At the ML-r²SCAN level, Ti₂Ta₃La₃O₁₆ [P4/mbm] shows a bulk modulus K of 178 GPa. According to ML-r2SCAN+rVV10, a film of InGaAs₂(100) [P4̄m2] [zincblende (110)] on BaSnO₃(110) [Pm3̄m] (remark: this method failed a lab check) has a separation work of 1.40 J/m². At the ML-r²SCAN level, the In₃Ti₃Y₉N₁₁(110) surface [P4/mmm] shows a work function of 2.86 eV. According to ML-r²SCAN, the Al₈Sc₁₂AsN₇(112) surface [P4̄2m] has a work function of 3.31 eV.